{"compound": "Pt(001) on ZrN(110) (rock salt structure)", "method": "ML-r2SCAN+rVV10", "remark": "this method failed a lab check", "work of separation W_sep [J/m^2]": 4.33}
{"compound": "interface between Sn(100) and BaWO₄(001) (scheelite structure)", "method": "ML-r2SCAN+rVV10", "remark": "this method failed a lab check", "work of separation W_sep [J/m^2]": 0.35}
{"compound": "Ag(111) on AlN(11−20) (wurtzite structure)", "method": "ML-r2SCAN+rVV10", "remark": "this method failed a lab check", "work of separation W_sep [J/m^2]": 1.19}
{"compound": "interface between Co(0001) and HfO₂(001) (tetragonal zirconia structure)", "method": "ML-r2SCAN+rVV10", "remark": "this method failed a lab check", "work of separation W_sep [J/m^2]": 1.32}